ML-r2SCAN with HSE06's shift gives a-W–Nb–Zr–O (14 at.% W, 10.5 at.% Nb, 2.4 at.% Zr and 73.1 at.% O) (remark: a learned potential made the glass; this method failed a lab check) a predicted optical band gap (Tauc) of 4.05 eV.